Surrogate-model predictions

Compound & Method & Remark & Work of separation [J/m²] \\
\hline
P-4m2 InGaP2(100) [zincblende (110)] covered by P4mm lead titanate (210) & ML-estimated r2SCAN+rVV10 & - & 0.98 \\
R-3m Ca2AsI(0001) on F-43m GaSb(110) & ML-estimated r2SCAN+rVV10 & - & 0.17 \\
Pm-3m PdCu3(100) covered by Cmcm zirconium monosilicide (010) & ML-estimated r2SCAN+rVV10 & - & 4.12 \\
I-42d cadmium silicon arsenide (110) covered by I4/mcm silver tetrafluoroaurate (110) & ML-estimated r2SCAN+rVV10 & - & 0.99 \\
R-3m Ca2AsI(0001) covered by P4/mmm NbIr(100) & ML-estimated r2SCAN+rVV10 & this method failed a lab check: work of separation & 0.74 \\
Fd-3m LaNi2(111) on R-3m Ti5Al2C3(0001) & ML-estimated r2SCAN+rVV10 & - & 2.93 \\
I-42m Cu2CdGeTe4(001) covered by R-3m potassium lanthanum sulfide (10-14) & ML-estimated r2SCAN+rVV10 & - & 0.62 \\
molybdenum(110) on a potassium bromide (001) substrate & ML-estimated r2SCAN+rVV10 & this method failed a lab check: a work of adhesion's change between two substrates & 0.52 \\
F-43m titanium nickel tin (110) covered by I-42d cadmium silicon arsenide (101) & ML-estimated r2SCAN+rVV10 & - & 1.79 \\
Cmcm Pd3Te2(110) on Fdd2 PtF4(110) & ML-estimated r2SCAN+rVV10 & this method failed a lab check: work of separation & 1.4 \\
Fm-3m ThP(100) on Pnnm FeSe2(101) & ML-estimated r2SCAN+rVV10 & this method failed a lab check: work of separation & 1.3 \\
Immm LiC(101) covered by I4_1/amd yttrium disilicide (001) & ML-estimated r2SCAN+rVV10 & this method failed a lab check: work of separation & 0.47 \\
P-3m1 BaMg2Sb2(10-11) covered by P6_3/mmc Zr2InN(0001) & ML-estimated r2SCAN+rVV10 & this method failed a lab check: work of separation & 1.53 \\
F-43m ErAuSn(110) covered by P-3m1 tin disulfide (0001) & ML-estimated r2SCAN+rVV10 & - & 1.37 \\
Fm-3m gold(100) covered by I4/mmm protactinium(101) & ML-estimated r2SCAN+rVV10 & - & 3.98 \\
Pnma yttrium orthoferrite (100) covered by Im-3m molybdenum(110) & ML-estimated r2SCAN+rVV10 & this method failed a lab check: work of separation & 2.63 \\
potassium(110) on a dimolybdenum nitride (001) substrate & ML-estimated r2SCAN+rVV10 & this method has passed no lab check, and failed one on pairs that react & 0.82 \\
P63/mmc Cr2AlC(0001) on P63/mcm Y5Ge3(10-10) & ML-estimated r2SCAN+rVV10 & - & 3.57 \\
Pnma Sr2Sn(001) covered by Fd-3m LaRu2(100) & ML-estimated r2SCAN+rVV10 & this method failed a lab check: work of separation & 1.65 \\
Im-3m vanadium(110) covered by I4/mcm dinickel boride (110) & ML-estimated r2SCAN+rVV10 & - & 5.14 \\
P6_3/mmc SrCuAs(0001) covered by P6/mmm titanium diboride (10-11) & ML-estimated r2SCAN+rVV10 & this method failed a lab check: work of separation & 1.06 \\
Fm-3m potassium bromide (100) covered by P2_1/m titanium trisulfide (001) & ML-estimated r2SCAN+rVV10 & - & 0.25 \\
Fm-3m cadmium oxide (100) covered by Pm-3m nickel monoaluminide (110) & ML-estimated r2SCAN+rVV10 & this method failed a lab check: work of separation & 1.4 \\
Pnma calcium hydride (100) covered by Pm-3m LuMg(110) & ML-estimated r2SCAN+rVV10 & this method failed a lab check: work of separation & 1.4 \\
P6/mmm hafnium diboride (10-11) covered by P6_3/mmc terbium(10-10) & ML-estimated r2SCAN+rVV10 & - & 3.27 \\
P-3m1 tantalum hemicarbide (0001) covered by Fm-3m calcium(100) & ML-estimated r2SCAN+rVV10 & - & 2.08 \\
C2/m HgCdO2(11-1) covered by I4_1/a CaZnF4(101) & ML-estimated r2SCAN+rVV10 & - & 0.83 \\
I4/mmm VNi3(001) covered by Pm-3m SrHg(100) & ML-estimated r2SCAN+rVV10 & - & 2.42 \\
P6_3/m praseodymium bromide (10-11) covered by Pm-3m barium stannate (100) & ML-estimated r2SCAN+rVV10 & - & 0.75 \\
F-43m beryllium sulfide (110) covered by F-43m NbRuSb(100) & ML-estimated r2SCAN+rVV10 & - & 0.83 \\
Fm-3m ZrN(100) on P4/mmm NbIr(101) & ML-estimated r2SCAN+rVV10 & - & 2.88 \\
Pnma germanium selenide (100) covered by Pm-3n trichromium silicide (110) & ML-estimated r2SCAN+rVV10 & this method failed a lab check: work of separation & 3.37 \\